NdNi4B (P6/mmm) by ML-DFT-r2SCAN => Debye temp. 430 K
Fe₃O₁₆Sb₂Ti₃ (P2) by ML-r2SCAN+U => mean-field transition temperature T_MF 179 K